These calculated values have been blurred a little, so none is exact.

Note on W migration by the interstitial mechanism in SnO (P4/nmm, tetragonal, charge +2, unpaired electrons: 2) (remark: The search reached its limit of time before it had tried every likely hop, so a lower path is likelier than usual; r2SCAN's barrier changed by +0.36 eV from the smaller supercell to the larger, so it may not be converged in the cell's size; If the spin changes on the way, to 0 unpaired electrons, the barrier in r2SCAN could be as low as 2.15 eV; If the spin changes on the way, to 0 unpaired electrons, the barrier in HSE06 could be as low as 2.08 eV): migration barrier (within the (0 0 1) plane) with approximate DFT-HSE06 is 2.8 eV.
This section concerns a defect pair of C replacing O and Ge replacing Ga (CO–GeGa) in beta-Ga2O3, whose lowest energy found relative to the nearest pair (charge -1, 4.41 Å apart) in approximate DFT-r2SCAN is about 1.07 eV.
Checked the approximate r2SCAN+rVV10 with HSE06 band edges hole barrier for Mo(110)/1L arsenene (remark: this method failed a lab check: a barrier's change between two contacts, against spectra) and got about 1.81 eV.
The approximate r2SCAN+rVV10 with HSE06 band edges value of the conduction offset (film less substrate) for a cubic CdSe(110)/GeS(100) junction is -0.7 eV.
